Estimates, from a fitted model

For each compound: ML-estimated bandgap [eV]; ML-estimated fusion temperature [K]; ML-estimated bulk modulus B [gigapascals]; ML-estimated highest phonon frequency [THz]
BiCaTe3, 0.42 1100 34.0 5.07
AlRbB6, 1.87 2000 117 32.1
Hg2AlAsCl4, 2.77 500 15.6 13.8
NiRbAs [P6_3mc], 0.40 1100 33.8 9.24
Cu0.881Ga1.386In4.158Se7.575, 1.33 1200 39.2 7.61
I0.8Cl0.2, 1.40 330 7.5 7.93
Sr3ZnGeN4, 2.18 1600 91 21.3
Eu2ZnSi2Se6O, 2.26 1300 43.9 17.9
SrRh2S4 [Fddd], 1.12 1500 92 11.2
CoZnCN3, 2.51 1100 100 56.0
SrCu0.1Ag0.9Se3 [P2_1/c], 1.12 1000 42.5 6.70
Sr0.04GaHg0.96SbO, 0.66 960 58 15.2
HgSrGeTe4, 1.02 970 26.9 7.01
Al0.57Ga0.43AgTe2, 1.74 1100 42.6 9.31
Ge0.94Sn0.06S, 1.54 840 35.0 9.78
NiAlLa2Se6, 0.75 1400 66 10.2
V3DyRbCsO10, 2.96 1400 46.1 29.3
Cu2SiS2.92O0.08 [Cc], 2.51 1200 95 17.7
SnIn2Na2Se6, 2.20 890 19.6 7.95
Li0.2AlCuS1.8, 2.94 1400 84 14.8
Ag5Cs8Sb3Br18Cl4, 2.41 780 21.8 6.61
In0.73Al0.27As, 0.99 1300 63 10.5
Cu0.82Ag1.18ZnGeS4, 2.25 1200 72 11.8
Co3Tb2P4S16, 2.00 1100 36.7 17.6
Nd0.01Lu0.99VO4, 3.78 2100 145 27.0
SnSb3.96Bi0.04Te7, 0.33 820 34.7 4.77
SeMo2S8, 1.58 730 18.1 16.2
Sn0.3Ge0.7Se2, 2.07 880 20.3 9.34
Tb0.97Eu0.03N, 1.43 2700 172 10.9
NaGa0.77Al0.23As2O7, 4.95 1200 82 30.7
Na2GeS3, 3.18 930 26.8 13.1
PPt2S4, 1.77 1000 33.8 18.9